La3Al2Se (Immm, orthorhombic); ML-PBEsol; ρ(300 K): 80 μΩ-cm
La3InFeSe7 (P63); ML-r2SCAN and HSE06; low-frequency dielectric constant: 19.2
Nb2GaBi (P63/mmc), (10-10) surface; ML-PBEsol; surface energy: 1.40 J m⁻²
ordered Hf0.5Zr0.5Br4 (P2, monoclinic); ML-r2SCAN+rVV10; effective mass (holes): 3.19 m0
ZrNb2SbSe6 (I4/mmm), (213) surface; ML-r2SCAN+rVV10; work function: 4.82 eV
AgGaSiTe4 (I-4, tetragonal), temperature: 300; ML-r2SCAN+rVV10; isotope-pure κ_ph at room temperature, averaged over directions (BTE, r2SCAN): 2.57 W/m·K
YCdTl (C2/m); ML-r2SCAN; ρ(300 K): 37.8 μΩ-cm
Hf4ON(11-20) surface (P-6m2, hexagonal); ML-r2SCAN; work function: 3.63 eV
MgIn2S4 (I-4), neutral S vacancy, S-rich; ML-r2SCAN+rVV10; energy of formation: 2.52 eV
LiMnZn6Pd8Au2 (P4/mmm, tetragonal); ML-PBEsol; bulk modulus B: 156 GPa
Pt8AuP2 (C2/m); ML-r2SCAN; Drude plasma energy ħΩ_p: 3.87 eV
TmCa7 (Cmcm); ML-r2SCAN; bulk modulus B: 19.0 GPa